Cr₅Ho [Cmmm, no. 65] by ML-r2SCAN -> bulk modulus 75 GPa
calcium tungstate (CaWO₄) [P2/c, no. 13] by ML-r2SCAN+rVV10 -> bulk modulus 106 GPa
Mg₅Si₂O₁₂S [Pnma, no. 62] by ML-r2SCAN -> bulk modulus 114 GPa
GaRh₅Al₂ [Pbam, no. 55] by ML-r2SCAN -> bulk modulus 221 GPa